| Crystal | Symmetry | Functional | Reflectivity below the band gap |
|---|---|---|---|
| Sr3Zr9Al2In3N19 | C222 | ML-HSE06 hybrid DFT | 0.20 |
| Ca3 La1 S6 Y1 | P3₂21, trigonal | ML-r2SCAN and r2SCAN+rVV10 | 0.16 |
| Ba2 Ca1 O7 Si2 | P-42₁m, tetragonal | ML-HSE06 hybrid DFT | 0.062 |
| O7 Sr2 Ta2 | Cmcm, orthorhombic | ML-HSE06 hybrid DFT | 0.11 |
| Ca5 Nb2 O11 | C2/c, monoclinic | ML-HSE06 hybrid DFT | 0.10 |
| Ir1 La1 O6 Pd1 | P-31c, trigonal | ML-r2SCAN and HSE06 | 0.19 |
| Ba1 Gd1 Li1 Te3 | Cmcm, orthorhombic | ML-HSE06 hybrid DFT | 0.20 |
| C1 S2 Se6 Si3 | P-3m1, trigonal | ML-HSE06 hybrid DFT | 0.16 |
| Al2 Mg2 N4 Sr1 | Cm, monoclinic | ML-HSE06 hybrid DFT | 0.14 |
| Ag1 Cu1 Se4 Si1 Sr1 | R3m, rhombohedral | ML-r2SCAN and r2SCAN+rVV10 | 0.20 |
| O9 S3 Sr1 | P2₁, monoclinic | ML-r2SCAN meta-GGA | 0.048 |
| MgSnBr4 | P2/m | ML-HSE06 hybrid DFT | 0.11 |
| Ag3 As1 S3 | P2₁3, cubic | ML-HSE06 hybrid DFT | 0.20 |
| Na1 O5 Rb1 Sm1 V1 | P4/nmm, tetragonal | ML-r2SCAN meta-GGA | 0.08 |
| GaBi3S6 | P21/m | ML-HSE06 hybrid DFT | 0.25 |
| Cs1 Sb1 Te2 | C2/c, monoclinic | ML-HSE06 hybrid DFT | 0.19 |
| Ca1 Co1 O1 Se1 | P6₃mc, hexagonal | ML-r2SCAN and HSE06 | 0.15 |
| O1 Pb2 Se1 | I-42d, tetragonal | ML-HSE06 hybrid DFT | 0.25 |
| K9In4Ga2Sb6As3 | P21/m | ML-HSE06 hybrid DFT | 0.23 |
| Lu2 O6 Sn1 | P-31m, trigonal | ML-HSE06 hybrid DFT | 0.11 |
| Al1 As1 Ca3 O3 | P6₃/mmc, hexagonal | ML-HSE06 hybrid DFT | 0.14 |
| Fe4 Mn2 O9 Pr6 S2 Se4 | P-1, triclinic | ML-HSE06 hybrid DFT | 0.19 |
| Ga1 P1 Pt2 Zr2 | I-42d, tetragonal | ML-r2SCAN meta-GGA | 0.37 |
| In3 O6 Y1 | P6/mmm, hexagonal | ML-r2SCAN meta-GGA | 0.12 |